Values estimated by a neural network for real and hypothetical materials:

- trigonal Ca3Hf2TiO9(10-12) slab in P-3m1, from the bulk band edges: ML-r2SCAN IP 6.2 eV
- monoclinic CaO2DyTe4 in P2/m: ML-r2SCAN+rVV10 plasma frequency 5.0 eV
- monoclinic KLiTiSe3(100) slab in C2/c: ML-r2SCAN IP 4.3 eV
- monoclinic Gd2MoO6: ML-r2SCAN (remark: without LO-TO splitting) ω_max(Γ) 871 cm-1